ML-r2SCAN+U predicts that ZnFe7Si4O16 [Pc, #7] has an effective hole mass for density of states calculations of 15.3 m₀. ML-r2SCAN+rVV10 predicts that a rhombohedral double perovskite Ba2BiSbO6 (01-12)/tetragonal BaTiO3 (100) stack, lattice match 2 has a shortest interfacial contact distance of 1.88 angstrom. ML-r²SCAN predicts that La2YIn5C9 [P-31m, #162] has a D(EF) of 0.234 per eV per atom. ML-r2SCAN+U gives Ag2CdMnO4 [P2/m, #10] a specific heat at constant volume at 298 K of 0.362 J/g·K. ML-r2SCAN+rVV10 predicts that Fe (110) on top of Nb-terminated Nb2AlC (0001) has an interfacial distance of 2.29 angstrom. ML-r2SCAN and HSE06 predicts that neodymium aluminum borate [C2, #5] has an effective e33 along the optimum direction of 1.04 C m⁻². ML-r²SCAN predicts that YAlB3 [P21/m, #11] has an imaginary part of the interband dielectric function at 0.5 eV of 33.5. ML-r²SCAN predicts that Ti2MnMo [P-31m, #162] has an imaginary part of the interband dielectric function at 2 eV of 22.7.